Surrogate-model predictions

## Ru(0001) [P6_3/mmc] on ZrRu(100) [Pm-3m]
ML-estimated r²SCAN+rVV10 results
work of separation (WoS): 4.69 J/m2

## Ce(111) bonded to NiSi(210)
ML-estimated r²SCAN+rVV10 results
remark: this method has passed no lab check, and failed one on pairs that react
interfacial cleavage energy: 3.33 J/m2